Machine-learning estimates, not calculations

bcc Li(100) deposited on monoclinic ZrS3(001) by ML-r2SCAN+rVV10 (remark: this method failed a lab check: work of separation) => interface separation energy 2.11 J/m2
Cd(0001) bonded to BeAl2O4(100) by ML-r2SCAN+rVV10 (remark: this method failed a lab check: a work of adhesion's change between two substrates) => work of interfacial separation per unit area 1.07 J/m2